Estimates for ideal, clean interfaces

At the ML-predicted r2SCAN+rVV10 level, Be(0001) [P63/mmc] on GaP(111)A [F-43m] (remark: this method failed a lab check: work of separation) shows a work of separation of 1.39 J m-2.
At the ML-predicted r2SCAN+rVV10 level, Pa(101) [I4/mmm] on AlNbO4(110) [C2/m] (remark: this method failed a lab check: work of separation) shows a work of separation of 2.68 J m-2.
According to ML-predicted r2SCAN+rVV10, SrRuO3(100) [Pnma] on Ta3AlC2(0001) [P63/mmc] has a work of separation of 3.48 J m-2.
According to ML-predicted r2SCAN+rVV10, Hf5Al3N(10-10) [P63/mcm] on KZnF3(110) [Pm-3m] (remark: this method failed a lab check: work of separation) has a work of separation of 1.51 J m-2.
At the ML-predicted r2SCAN+rVV10 level, Cr3Si(100) [Pm-3n] on Li(110) [Im-3m] shows a work of separation of 2.21 J m-2.
At the ML-predicted r2SCAN+rVV10 level, V3B2(201) [P4/mbm] on Al2TiO5(010) [Cmcm] (remark: this method failed a lab check: work of separation) shows a work of separation of 1.83 J m-2.
According to ML-predicted r2SCAN+rVV10, CuBr(110) [F-43m] on P(010) [Cmce] has a work of separation of 0.49 J m-2.
According to ML-predicted r2SCAN+rVV10, P4/mmm PdHg(110) on Pm-3m KMgH3(110) (remark: this method failed a lab check: work of separation) has a work of separation of 1.11 J m-2.
According to ML-predicted r2SCAN+rVV10, I41/amd YSi2(001) on P63/mmc Co(0001) has a work of separation of 3.37 J m-2.
At the ML-predicted r2SCAN+rVV10 level, PdTe2(0001) [P-3m1] on BeS(111)B [F-43m] (remark: this method failed a lab check: work of separation) shows a work of separation of 0.44 J m-2.
According to ML-predicted r2SCAN+rVV10, PrB6(111) [Pm-3m] on MoB2(10-14) [R-3m] has a work of separation of 2.31 J m-2.
According to ML-predicted r2SCAN+rVV10, AuSn(10-10) [P63/mmc] on ZrRh3(100) [Pm-3m] has a work of separation of 2.86 J m-2.
According to ML-predicted r2SCAN+rVV10, Pt(100) [Fm-3m] on K2PtCl4(100) [P4/mmm] (remark: this method failed a lab check: work of separation) has a work of separation of 0.33 J m-2.
At the ML-predicted r2SCAN+rVV10 level, NbAs(001) [I41md] on CuAu(101) [P4/mmm] shows a work of separation of 3.65 J m-2.
At the ML-predicted r2SCAN+rVV10 level, ErMg(111) [Pm-3m] on MoTe2(0001) [P63/mmc] (remark: this method failed a lab check: work of separation) shows a work of separation of 1.62 J m-2.
According to ML-predicted r2SCAN+rVV10, Pm-3m YZn(110) on F-43m HfPdSn(110) (remark: this method failed a lab check: work of separation) has a work of separation of 2.82 J m-2.